Machine-learning estimates for real and hypothetical materials

Task: estimate the ML-r²SCAN result for hexagonal TbRu3B2 (space group #191).
Answer: absorptive part of the interband relative permittivity at 1.25 eV 35

Task: estimate the ML-r²SCAN result for tetragonal ScHfGe (space group #139).
Answer: absorptive part of the interband relative permittivity at 1.25 eV 20

Q: What does ML-r²SCAN give for orthorhombic Sr9Mg4In6Sn3Pt2 (space group #65)?
A: The absorptive part of the interband relative permittivity at 1.25 eV is 23.

Task: estimate the ML-r²SCAN result for rhombohedral YSc2Ge (space group #166).
Answer: absorptive part of the interband relative permittivity at 1.25 eV 22

Q: What does ML-r²SCAN give for monoclinic YHfTaTiIn (space group #6)?
A: The absorptive part of the interband relative permittivity at 1.25 eV is 31.

Task: estimate the ML-r²SCAN result for tetragonal Hf4TaC4 (space group #87).
Answer: absorptive part of the interband relative permittivity at 1.25 eV 19

Q: What does ML-r²SCAN give for rhombohedral Mg3ZrIr4 (space group #166)?
A: The absorptive part of the interband relative permittivity at 1.25 eV is 13.

Task: estimate the ML-r²SCAN result for orthorhombic Ba2Ga3Al (space group #69).
Answer: absorptive part of the interband relative permittivity at 1.25 eV 19

Task: estimate the ML-r²SCAN result for Ca2GaAl (space group P-3).
Answer: absorptive part of the interband relative permittivity at 1.25 eV 28

Q: What does ML-r²SCAN give for tetragonal Hf10In2Bi3As5 (space group #139)?
A: The absorptive part of the interband relative permittivity at 1.25 eV is 24.

Task: estimate the ML-r²SCAN+rVV10 result for orthorhombic Ba3Pd4Sb4 (space group #71).
Answer: absorptive part of the interband relative permittivity at 1.25 eV 14

Task: estimate the ML-r²SCAN result for tetragonal GdZnSn2 (space group #129).
Answer: absorptive part of the interband relative permittivity at 1.25 eV 19